Estimated by a model fitted to DFT

Calculations on C on the O site next to a N atom at an interstitial site in anatase TiO2 with estimated HSE06 yield a binding energy for all-neutral constituents of 2.74 eV.